Predictions of a model fitted to DFT for real and hypothetical materials:

compound & space group & system & theory & distance of the deepest charge transition level from the closer band edge [eV] \\
\hline
S2CrSiSe4 & Pmn21, no. 31 & N_i defect & ML-r2SCAN, against HSE06's band edges & 0.484 \\